Estimates from a network trained on simulations:

Formula & Space group & Functional & Coefficient of direct absorption for 589 nm light [per μm] \\
\hline
CsTcO$_{4}$ (cesium pertechnetate) & #141 & ML-r2SCAN shifted to the HSE06 gap & 0.0 \\
Ge$_{20}$H$_{16}$N$_{2}$O$_{8}$ & #2 & ML-r2SCAN+rVV10 shifted to the HSE06 gap & 0.1 \\
Ba$_{4}$Ge$_{3}$O$_{10}$ & #139 & ML-r2SCAN shifted to the HSE06 gap & 0.0 \\
In$_{2}$Ca$_{3}$F$_{12}$ & #2 & ML-r2SCAN shifted to the HSE06 gap & 0.0 \\
AlLiGeS$_{3}$ & #11 & ML-r2SCAN shifted to the HSE06 gap & 0.4 \\
Ca4As2O & I4/mmm & ML-r2SCAN+rVV10 shifted to the HSE06 gap & 0.7 \\
TlPGeSe$_{3}$ & #38 & ML-r2SCAN+rVV10 shifted to the HSE06 gap & 1.0 \\
C-type cerium(III) oxide & - & ML-r2SCAN+U shifted to the HSE06 gap & 0.0 \\
HfGaScF$_{6}$ & #5 & ML-r2SCAN shifted to the HSE06 gap & 0.0 \\
Zr$_{4}$PtO$_{9}$ & #5 & ML-r2SCAN shifted to the HSE06 gap + spin-orbit coupling & 0.0 \\
Ba$_{3}$OTe$_{2}$ & #164 & ML-r2SCAN+rVV10 shifted to the HSE06 gap & 0.0 \\
CrMnYTe$_{3}$ & #62 & ML-r2SCAN+rVV10 shifted to the HSE06 gap & 15.8 \\
NaLiTi2O5 & P21 & ML-r2SCAN shifted to the HSE06 gap & 0.0 \\
CdTl$_{2}$F$_{4}$ & #64 & ML-r2SCAN shifted to the HSE06 gap & 0.0 \\
Sr2ZnS3 & P-3m1 & ML-r2SCAN shifted to the HSE06 gap & 0.0 \\
Ba$_{4}$N$_{2}$HBr & #166 & ML-r2SCAN shifted to the HSE06 gap & 0.1 \\
BaK$_{2}$P$_{4}$O$_{12}$ & #82 & ML-r2SCAN shifted to the HSE06 gap & 0.0 \\
Tl2PdPt2S4 & Fmmm & ML-r2SCAN+rVV10 shifted to the HSE06 gap & 9.8 \\
Cr$_{2}$Tl$_{3}$NbTe$_{3}$Se$_{6}$ & #198 & ML-r2SCAN+rVV10 shifted to the HSE06 gap & 23.6 \\
Ca9Si16C23Se3 & Pmmn & ML-r2SCAN shifted to the HSE06 gap & 1.9 \\
Ca5SnBr12 & C2/m & ML-r2SCAN+rVV10 shifted to the HSE06 gap & 0.0 \\
Ca$_{2}$GaGeBiPSe$_{8}$ & #2 & ML-r2SCAN+rVV10 shifted to the HSE06 gap & 1.2 \\
PbMg(LaO3)2 & R-3 & ML-r2SCAN shifted to the HSE06 gap & 0.0 \\
IrLiFr$_{3}$O$_{4}$ & #15 & ML-r2SCAN shifted to the HSE06 gap & 0.0 \\